Estimated by a model fitted to DFT

crystal, functional, remark, result
Hf2Ge(211) grown on RuAl(110), ML-estimated r²SCAN+rVV10, -, ideal work of separation (W_sep) 4.05 J/m²
Re(10-10) grown on SrSe(100), ML-estimated r²SCAN+rVV10, this method failed a lab check: work of separation, ideal work of separation (W_sep) 1.6 J/m²
BaAg2(011) grown on Cu(110), ML-estimated r²SCAN+rVV10, -, ideal work of separation (W_sep) 1.9 J/m²
GdAlO3(100) grown on Sr2GeSe4(100), ML-estimated r²SCAN+rVV10, -, ideal work of separation (W_sep) 0.86 J/m²
HfGeO4(001) (scheelite type) covered by La(111), ML-estimated r²SCAN+rVV10, this method failed a lab check: a work of adhesion's change between two substrates, separation work 2.97 J/m²
Hf-terminated HfB2(0001) (aluminium diboride type) covered by Ti(0001), ML-estimated r²SCAN+rVV10, "this method has passed no lab check, and failed one on pairs that react", separation work 4.48 J/m²
Nb3Se4(10-10) grown on Ni2In3(10-10), ML-estimated r²SCAN+rVV10, -, ideal work of separation (W_sep) 1.48 J/m²
Fm-3m NiSi2(111) on P6422 TaSi2(10-10), ML-estimated r²SCAN+rVV10, -, ideal work of separation (W_sep) 2.77 J/m²
ZnTiO3(0001) grown on AgI(111)A, ML-estimated r²SCAN+rVV10, -, ideal work of separation (W_sep) 0.51 J/m²
VIr3(111) grown on V5Si3(101), ML-estimated r²SCAN+rVV10, -, ideal work of separation (W_sep) 5.21 J/m²
Si-terminated Ti3SiC2(0001) (312 MAX type) covered by Ru(0001), ML-estimated r²SCAN+rVV10, "this method has passed no lab check, and failed one on pairs that react", separation work 5.06 J/m²
P-6m2 MoC(10-10) on P6/mmm NbB2(10-11), ML-estimated r²SCAN+rVV10, -, ideal work of separation (W_sep) 3.89 J/m²